Surrogate-model predictions

With ML-predicted hybrid DFT (HSE06), we obtain for the chromium–hafnium complex (Cr_i–Hf_Zr) in m-zirconia an association energy (isolated defects minus complex) for (Hf_Zr–Cr_i)⁺² from Hf_Zr⁰ + Cr_i⁺² of 0.05 eV.
Calculations on the oxygen–cadmium complex (O_i–Cd_Hf) in baddeleyite-type hafnium oxide with surrogate hybrid DFT (HSE06) yield an association energy (isolated defects minus complex) for EF at midgap of -0.35 eV.